compound & method & remark & valence band step from the second layer to the first layer [eV] \\
\hline
Na0.5Ag0.5TaO3/KNbO3 heterostructure, strained to Sr0.5Ca0.5TiO3 (001) & an ML model of a dielectric-dependent hybrid with spin–orbit coupling & this method failed a lab check & 0.62 \\
AgTaO3/SrSnO3 on KTa0.25Nb0.75O3(001) & an ML model of a dielectric-dependent hybrid with spin–orbit coupling & this method failed a lab check & 1.19 \\